| Crystal | Space group | Case | Method | Result |
|---|---|---|---|---|
| AsCdGeP | Cc | - | ML-DFT-r2SCAN | bulk modulus divided by modulus of rigidity 1.94 |
| europium fluorobromide | P4/nmm | 300 K | ML-DFT-r2SCAN | frequency below which phonons contribute 50% of κ_L 53.4 cm-1 |
| BiCa3Ge | Cmce | - | ML-r²SCAN+rVV10 | minimum unscreened plasma energy over polarizations 0.99 eV |
| KMn2TlCo2Te4 | R3m | - | ML-DFT-r2SCAN | absorptive part ε_2 of the complex permittivity for 633 nm light 9.4 |
| PdCoO2(01-12) covered by Pd(111) | - | - | ML-r²SCAN+rVV10 | contact potential difference 0.27 eV |
| Ag2PS4Sc | I-4 | 300 K | ML-DFT-r2SCAN | median heat-carrier MFP 4.4 nm |
| LiMn2SbSe4 | I-42m | - | ML-DFT-r2SCAN | hole effective mass m_h* in the (001) plane 1.68 m_e |
| InK2N | Pbcm | - | ML-r²SCAN+rVV10 | interband contribution to ε_2 at 3 eV 3.91 |